Machine-learning estimates for real and hypothetical materials (not calculations)

ML-r²SCAN+rVV10 with HSE06 band edges gives Ba3V2O8(0001) (R-3m) on a Sr2PdO3(001) (Immm) substrate a conduction band offset of Ba3V2O8 with respect to Sr2PdO3 of 1.2 eV.